Machine-learning estimates (not simulated directly):

Crystal	Functional	Remark	Unrelaxed work of separation [J/m²]
BaTl in contact with a-HfSiO₄	ML-r2SCAN	a learned potential made the glass	1.9
largely disordered BaPt in contact with a-HfO₂	ML-r2SCAN	a learned potential made the glass	2.4
Ca₃Pd in contact with a-HfO₂	ML-r2SCAN	a learned potential made the glass	2.6
Zr₃Pd in contact with a-HfO₂, interfacial oxygen 7 nm⁻²	ML-r2SCAN	a learned potential made the glass	3.6
CoZr in contact with a-ZrO₂	ML-r2SCAN	a learned potential made the glass	3.7
crystalline ScZrN₂ in contact with a-Al₂O₃	ML-r2SCAN	a learned potential made the glass	1.7
crystalline Mo₃VN₄ in contact with a-ZrO₂, interfacial oxygen 7 nm⁻²	ML-r2SCAN	a learned potential made the glass	3.5
FePd in contact with a-HfSiO₄	ML-r2SCAN	a learned potential made the glass	0.8
crystalline Hf₃TaN₄ in contact with a-Al₂O₃	ML-r2SCAN	a learned potential made the glass	1.0
PdRe in contact with a-HfO₂	ML-r2SCAN	a learned potential made the glass	1.4
largely disordered Tl3Ir on amorphous ZrO2	ML-r2SCAN	a learned potential made the glass	0.5
crystalline Ti₃MoC₄ in contact with a-ZrO₂, interfacial oxygen 4.5 nm⁻²	ML-r2SCAN	a learned potential made the glass	3.7